Estimated by a model fitted to DFT

Crystal, Case, Theory, Migration barrier [eV]
"zircon, ZrSiO4", Sb on interstitial sites with charge +1, ML-predicted r2SCAN, 0.56